Surrogate-model predictions

AuSn4(001) on SnO2(110) by ML-r2SCAN+rVV10 (remark: this method failed a lab check: work of separation) → work per unit area to separate the interface into two free surfaces 1.04 J m⁻²
P63/m Nb3S4(10-10) on P63/mcm Hf5Ge3(10-10) by ML-r2SCAN+rVV10 → work per unit area to separate the interface into two free surfaces 2.44 J m⁻²
TiN(100) on LiTl(110) by ML-r2SCAN+rVV10 → work per unit area to separate the interface into two free surfaces 1.04 J m⁻²
Os(0001)–PbWO4(001) interface by ML-r2SCAN+rVV10 (remark: this method failed a lab check: a work of adhesion's change between two substrates) → reversible work per unit area to separate the interface into two free surfaces 1.11 J m⁻²
CuAu3(110) on Mo3Ga(110) by ML-r2SCAN+rVV10 → work per unit area to separate the interface into two free surfaces 4.04 J m⁻²
YB4(110) on FeCo(110) by ML-r2SCAN+rVV10 → work per unit area to separate the interface into two free surfaces 3.94 J m⁻²
BaAg2(011) on SrSi6N8(110) by ML-r2SCAN+rVV10 (remark: this method failed a lab check: work of separation) → work per unit area to separate the interface into two free surfaces 1.8 J m⁻²
TiGa3(001) on NaMgF3(101) by ML-r2SCAN+rVV10 (remark: this method failed a lab check: work of separation) → work per unit area to separate the interface into two free surfaces 1 J m⁻²
Ni(111)–ZnWO4(010) interface by ML-r2SCAN+rVV10 (remark: this method failed a lab check: a work of adhesion's change between two substrates) → reversible work per unit area to separate the interface into two free surfaces 1.16 J m⁻²
Ir(111) on PbWO4(101) (scheelite structure) by ML-r2SCAN+rVV10 (remark: this method failed a lab check: a work of adhesion's change between two substrates) → reversible work per unit area to separate the interface into two free surfaces 0.79 J m⁻²
Al(111) on Si-ended CoSi(111) (FeSi structure) by ML-r2SCAN+rVV10 (remark: this method has passed no lab check, and failed one on pairs that react) → reversible work per unit area to separate the interface into two free surfaces 3.08 J m⁻²
NbIr3(110) on Mo3Al2C(110) by ML-r2SCAN+rVV10 → work per unit area to separate the interface into two free surfaces 5.55 J m⁻²